Neural-network predictions for known or invented materials (not calculations).

When Na$_{2}$GeSi$_{3}$O$_{9}$ (space group P6$_{3}$/m, No. 176) is calculated with ML-r2SCAN, the r2SCAN band gap before spin-orbit correction is 5.2 eV.

We ran ML-r2SCAN on ZrVCu14 (space group Cmmm) and found that its optical reflectivity R at 550 nm is 63 %.